Ag2BeSnSe4 in I-4, no. 82; ML-G0W0 with spin-orbit coupling; estimated energy band gap: 1.45 eV
Na3As(0001) [P63/mmc] with a Bi3Se4(0001) [R-3m] overlayer; ML-r2SCAN+rVV10 with HSE06 band edges (remark: this method failed a lab check); electron barrier height: 0.51 eV